ML estimates (not simulated directly):

| compound | space group | method | effective hole mass [m₀] |
|---|---|---|---|
| C13H15N3S | Cc | ML-r2SCAN+rVV10 | 10 |
| BaOs(TeO3)2 | C2/c | ML-r2SCAN | 7 |